# Machine-learning estimates for real and hypothetical materials (not simulated directly)

With ML-r2SCAN+rVV10, we obtain for glassy SiN:H (78 at.% Si, 9 at.% N and 13 at.% H, 2.283 g/cc) (remark: a learned potential made the glass) a tensile modulus of 107 GPa.
Calculations on amorphous La46Al28Hf26 oxynitride with 31% N with ML-r2SCAN+rVV10 (remark: a learned potential made the glass) yield a tensile modulus of 102 GPa.